Surrogate-model predictions for materials that may not exist:

Crystal	Functional	Remark	ΔE_form [eV atom⁻¹]
amorphous Fe–Co–B (46 at.% Fe, 41 at.% Co and 13 at.% B)	ML-r2SCAN	a learned potential made the glass	0.04
amorphous Si-B-O-N (cation ratio Si:B = 78:22, N/(N+O) = 0.37)	ML-r²SCAN+rVV10	a learned potential made the glass	-2.09
amorphous Ti65Nb19Ta16 oxide	ML-r²SCAN+rVV10	a learned potential made the glass	-3.16
amorphous Sn–Te–Se (10 at.% Sn, 12 at.% Te and 78 at.% Se)	ML-r²SCAN+rVV10	a learned potential made the glass	0.00
amorphous Zr0.5Hf0.28Nb0.22Ox	ML-r²SCAN+rVV10	a learned potential made the glass	-3.48
amorphous Ti0.45Nb0.35La0.2Ox	ML-r²SCAN+rVV10	a learned potential made the glass	-3.27
amorphous Ta0.47Al0.26W0.22Hf0.05Ox	ML-r²SCAN+rVV10	a learned potential made the glass	-2.87
amorphous Ga48Sn42Zn10 oxide	ML-r²SCAN+rVV10	a learned potential made the glass	-1.84